Surrogate-model predictions for known or invented materials (not calculations)

[ML-r2SCAN+rVV10] RaBa11Te4O24 (I41/a): bulk elastic modulus = 93 GPa
[ML-r2SCAN+rVV10] BaI₂(001)/trigonal La₂O₃(0001) (remark: this method failed a lab check): work of separation = 0.47 J/m2
[ML-r2SCAN with HSE06 band edges] 4H-SiC(0001̄)–PdSn₄ interface (remark: this method failed a lab check): electron barrier height = 2.43 eV
[ML-HSE06 + SOC] AlAs/In0.5625Ga0.4375As on GaAs(001) (remark: this method failed a lab check): conduction band discontinuity ΔEc (positive if higher in In₀.₅₆₂₅Ga₀.₄₃₇₅As) = -0.52 eV
[ML-r2SCAN+rVV10] melt-quenched amorphous Te₄₁Si₃₂W₂₇ (remark: a learned potential made the glass): Young's modulus E = 47.2 GPa
[ML-r2SCAN+rVV10 with HSE06 band edges] MgV₂O₆(201) covered by HoTl(110) (remark: this method failed a lab check; 4f levels left out): electron barrier height = 0.47 eV
[ML-r2SCAN+rVV10] bilayer Sb4Te3Se3 (remark: this method failed a lab check): work of separation = 0.310 J/m2
[ML-DFT-r2SCAN] La3Ta2Ni3W6 (P2/m): ΔHf = 0.01 eV/atom
[ML-r2SCAN+rVV10 with HSE06 band edges] SeO₂(100) covered by ZrTe₂(0001) (remark: this method failed a lab check): electron barrier height = 0.90 eV
[ML-r2SCAN with HSE06's shift] melt-quenched amorphous Sb₅₇Se₂₂Te₂₁ (remark: a learned potential made the glass; this method failed a lab check): predicted optical gap E_opt from Tauc extrapolation = 0.48 eV
[ML-r2SCAN+rVV10] Cu₃Au(111) in contact with Hf-terminated orthorhombic perovskite-type SrHfO₃(101) (remark: this method failed a lab check): work of separation = 1.21 J/m2
[ML-DFT-r2SCAN] melt-quenched amorphous B₆₅Mo₂₃Al₁₂ (remark: a learned potential made the glass; the modulus is about 15% above a fully relaxed glass's): Young's modulus E = 246 GPa